Output of a DFT surrogate (not first-principles results).

Crystal; Theory; Remark; Result
β-AlIn0.5Ga0.5O3/β-(Al0.25Ga0.75)2O3 (substrate: β-Al1.25In0.25Ga0.5O3(−201)); an ML model of a dielectric-dependent hybrid+SOC; this method failed a lab check; valence band step from β-Al0.5Ga1.5O3 to β-AlIn0.5Ga0.5O3 0.30 eV
Ba0.5Pb0.5TiO3/LaAl0.5Lu0.5O3 on CaZrO3(001); an ML model of a dielectric-dependent hybrid+SOC; this method failed a lab check; valence band step from LaAl0.5Lu0.5O3 to Ba0.5Pb0.5TiO3 0.61 eV
Ba0.5Pb0.5ZrO3/K0.5Ag0.5Ta0.75Sb0.25O3 on Ba0.5Sr0.5Hf0.5Sn0.5O3(001); an ML model of a dielectric-dependent hybrid+SOC; this method failed a lab check; valence band step from K0.5Ag0.5Ta0.75Sb0.25O3 to Ba0.5Pb0.5ZrO3 0.54 eV
β-Al0.75In0.5Ga0.75O3/β-(Al0.75In0.25)2O3 (substrate: β-Al0.75Ga1.25O3(010)); an ML model of a dielectric-dependent hybrid+SOC; this method failed a lab check; valence band step from β-Al1.5In0.5O3 to β-Al0.75In0.5Ga0.75O3 0.31 eV
PbZr0.5Ti0.5O3/K0.5Na0.5NbO3 (substrate: Ba0.5Ca0.5Hf0.5Ti0.5O3(001)); an ML model of a dielectric-dependent hybrid+SOC; this method failed a lab check; valence band step from K0.5Na0.5NbO3 to PbZr0.5Ti0.5O3 0.80 eV
K0.5Na0.5Ta0.75Nb0.25O3/K0.5Ag0.5TaO3 (substrate: SrTiO3(001)); an ML model of a dielectric-dependent hybrid+SOC; this method failed a lab check; valence band step from K0.5Ag0.5TaO3 to K0.5Na0.5Ta0.75Nb0.25O3 -0.43 eV
SrGeO3/KTaO3 on SrZr0.5Sn0.5O3(001); an ML model of a dielectric-dependent hybrid+SOC; this method failed a lab check; valence band step from KTaO3 to SrGeO3 0.34 eV
SrZrO3/Ba0.5Ca0.5Hf0.25Sn0.75O3 on PrScO3(001); an ML model of a dielectric-dependent hybrid+SOC; this method failed a lab check; valence band step from Ba0.5Ca0.5Hf0.25Sn0.75O3 to SrZrO3 0.18 eV